Task: estimate the ML-r2SCAN+rVV10 result for RbICl4 (C2/c).
Answer: predicted smallest direct band-gap energy E_g,dir 2.7 eV

Q: What does ML-r2SCAN+rVV10 with HSE06 band edges give for Cu3AsS4(110) (Pmn21) deposited on BaZnO2(0001) (P3121)?
A: The electron barrier from BaZnO2 into Cu3AsS4 is -1.7 eV.